Rough figures, taken from calculations and perturbed at random

approximate HSE06 predicts that a complex of one N atom in an interstitial position and interstitial H at nearest-neighbour separation in monoclinic HfO2 (remark: H_i–N_i can rearrange into a lower defect) has a thermodynamic +4/+3 level above the valence band of 0.6 eV. approximate HSE06 predicts that Sc on Al's site next to interstitial H in wurtzite AlN (P63mc) has an energy released by the reaction Sc_Al(0) + H_i(+1) → Sc_Al–H_i(+1) of 0.24 eV. approximate HSE06 gives N on O's site next to Si on Zr's site in monoclinic ZrO2 a binding energy of the neutral pair of 0.94 eV. approximate HSE06 predicts that S on O's site next to a vacancy of Ga in β-Ga2O3 (remark: S_O–v_Ga(+5) may not be converged; S_O–v_Ga can rearrange into a lower defect; S_O(+4) may not be converged; the host may rearrange around S_O(+4); v_Ga(+1) can rearrange into a lower defect; the host may rearrange around v_Ga(+1); v_Ga can rearrange into a lower defect) has a reaction energy gain for S_O(+4) + v_Ga(+1) → S_O–v_Ga(+5) of 7.56 eV. approximate HSE06 gives P on Si's site next to Ti on Si's site in 4H-SiC a charge-conserving binding energy for P_Si(+1) + Ti_Si(-1) → P_Si–Ti_Si(0) of 0.21 eV. approximate HSE06 predicts that the C-on-Ga substitution in the first coordination shell of Si substituting for Ga in wurtzite GaN (P63mc) (remark: at or just beyond a band edge in HSE06) has a +1/0 thermodynamic level (from VBM) of 3.12 eV. approximate HSE06 gives substitutional Y on the Hf site and the Al-on-Hf substitution on neighbouring sites in HfZrO4 (Pc) (an ordered alloy) (remark: the host may rearrange around Al_Hf–Y_Hf(0)) a transition level above valence band (0/-2) of 1.74 eV. approximate HSE06 gives a complex of substitutional Cu on the Ga sublattice and a Si_As substitution in zinc-blende GaAs (remark: Cu_Ga–Si_As can rearrange into a lower defect) a pair binding energy for a Fermi level at the valence band's top of 0.39 eV. approximate HSE06 gives a Zr_Al substitution beside a Mg_Al substitution in alpha-Al2O3 (R-3c) a binding energy (positive if they attract) (Mg_Al(0) + Zr_Al(+1) → Mg_Al–Zr_Al(+1)) of 0.39 eV. approximate HSE06 predicts that the B_Be-F_O complex in wurtzite BeO (remark: B_Be–F_O can rearrange into a lower defect) has a transition level below conduction band (+1/0) of 2.79 eV. approximate HSE06 gives migration of interstitial P in GeO2 (P3121) (α-quartz, charge -1) (remark: In r2SCAN a form with the displaced host atom further from the guest, or the host further rearranged, lies up to 0.3 eV below the lowest compact form) a long-range migration barrier (in all three dimensions) of 2.46 eV. approximate HSE06 gives a complex of a single C atom replacing N and H at an interstitial site at nearest-neighbour separation in cubic BN a binding energy of the pair in charge state -2 of -0.83 eV. approximate HSE06 gives tin at a silicon site next to an extra, interstitial carbon atom in silicon a complex binding energy, Sn_Si(0) + C_i(+1) → Sn_Si–C_i(+1) of 0.17 eV. approximate HSE06 gives a complex of Mg at a Si site and Sn in place of one Si atom in α-quartz SiO2 (remark: the host may rearrange around Mg_Si–Sn_Si(0); the host may rearrange around Mg_Si(0)) a neutral binding energy of 1.21 eV. approximate HSE06 gives a nearest-neighbor pair of silicon on the lanthanum site and nitrogen at an oxygen site in hexagonal La2O3 (P-3m1) (remark: the host may rearrange around N_O(+1)) an association energy for N_O(+1) + Si_La(+1) → N_O–Si_La(+2) of 0.39 eV.